Within ML-r²SCAN, FeCaIrZn (space group F-43m) is found to have an unscreened plasma frequency of 3.94 eV.